Approximate values from a learned model for possibly hypothetical materials (not first-principles results)

Sc2Cr3O12 (space group P-3) | ML-DFT (r2SCAN) | energy of formation -2.39 eV/atom
Sr2Bi22Pd8Pt3 (space group Cm, no. 8) | ML-r²SCAN+rVV10 | estimated band gap 0.00 eV